In place of calculations or measurements, all entries below give a machine-learned model's estimate of what the named method would yield. Some random noise has been added.

Within the surrogate DFT (r2SCAN) approximation, the segregation energy per dopant atom for selenium substituting for Si where ScIn₃ meets Si(100) (remark: an idealized interface) takes the value -3.0 eV.
With exchange and correlation described by surrogate DFT (r2SCAN), the relaxed work of separation (impurity left on the energetically preferred surface) for MgO(001) (rock salt structure) covered first with 4.7 atoms of carbon per square nanometre and then with Bi(0001) (remark: not checked against measurements) is 0.2 J m-2.
Note that the surrogate hybrid DFT (HSE06) association energy (positive = bound) for neutral pair from neutral constituents for Mg on Si's site next to Re on Si's site in Si2N2O (Cmc21) is 3.0 eV.
The pairing energy (positive if bound) for neutral pair from neutral constituents that surrogate hybrid DFT (HSE06) assigns to a substitutional F impurity at the Ge site next to Ni at an interstitial site in zinc-blende Si0.5Ge0.5 (ordered alloy) is 2.2 eV.
For a system consisting of a missing O atom neighboring an interstitial N atom (V<sub>O</sub>–N<sub>i</sub>) in anatase (titania), the surrogate hybrid DFT (HSE06) E<sub>b</sub> for neutral pair from neutral constituents (positive if bound) is 4.74 eV.
Note that the surrogate DFT (r2SCAN) film-substrate work of separation (including relaxation, with the impurity remaining on the surface where it is more stable) for the Al(001)/Ga₂O₃(010) (β-gallia structure) stack with a sheet density of 5.1e14 silicon atoms per cm² between the layers (remark: not checked against measurements) is about 1.21 J m-2.
